Compound & Symmetry & Method & Result \\
\hline
hexagonal Zr4AlSnN2 & P-6m2, #187 & ML-r2SCAN & interband ε_2 at 1 eV 31.8 \\
monoclinic MnPtS4 & Pm, #6 & ML-r²SCAN+rVV10 & valence band DOS mass 1.91 m₀ \\